Estimates, from a fitted model

Yes — the room-temperature ML-estimated heat of formation of the sodium silicide NaSi2 is -0.05 eV/atom.

Yes — the room-temperature ML-estimated heat of formation of Rb3Y2Br9 (R-3c) is -2.2 eV/atom.

Yes — the room-temperature ML-estimated heat of formation of the copper hafnium oxide Cu2HfO4 is -2.0 eV/atom.

Yes — the room-temperature ML-estimated heat of formation of Br2NiO6 is -0.26 eV/atom.